Machine-learning estimates, not calculations

Calculations on B on Si's site next to N on Ge's site in SiGe, ordered as zinc blende (the real alloy is random) with ML-HSE06 (remark: shallow levels aren't counted) yield a 0/-1 level below the conduction band minimum of 0.35 eV.

With ML-estimated HSE06, we obtain for Ca on Zr's site next to W on Zr's site in monoclinic ZrO2 (remark: shallow levels aren't counted) a thermodynamic charge transition level (+2/0) from the valence band of 0.88 eV.

Calculations on substitutional W on the C sublattice diffusing with a C vacancy [-2] in SiC (F-43m) (3C) with ML-estimated HSE06 yield a migration barrier of 4.33 eV.

With ML-predicted HSE06, we obtain for a nearest-neighbor pair of a Be vacancy and a C atom occupying a Be site in wurtzite BeO (P63mc) a binding energy at E_F = mid-gap of 3.16 eV.